Estimates for ideal, clean interfaces

When AgLaOS(102) [P4/nmm]/BaTiO3(100) [P4mm] is calculated with ML-predicted r²SCAN+rVV10, the interfacial work of separation is 1.57 J m-2.
When Pnma ZrGe(010) on P6/mmm ZrB2(11-20) is calculated with ML-predicted r²SCAN+rVV10, the interfacial work of separation is 4.02 J m-2.
We ran ML-predicted r²SCAN+rVV10 on F-43m BeTe(110) on Pmc21 InGaN2(010) [wurtzite (10-10)] and found that its interfacial work of separation is 1.95 J m-2.
When FePt(001) [P4/mmm]/Cu3NbS4(100) [P-43m] is calculated with ML-predicted r²SCAN+rVV10 (remark: this method failed a lab check: work of separation), the interfacial work of separation is 2.44 J m-2.